1. monoclinic Tl2CeSb2S6 (C2/m), (17-1) surface plane: ML-DFT (r2SCAN) ionization potential 5.06 eV
2. monoclinic ordered Sc0.25Al0.75N (Cm), C_N defect: ML-hybrid DFT (HSE06) (remark: further charges may be stable) (+/0) level relative to the valence band maximum 0.94 eV
3. monoclinic Sc4Al3BiCl24 (C2): ML-r2SCAN and r2SCAN+rVV10 ε(0) 5.94
4. bilayer YAsSe3: ML-r2SCAN+rVV10 (remark: this method failed a lab check) interlayer separation energy 0.270 J m⁻²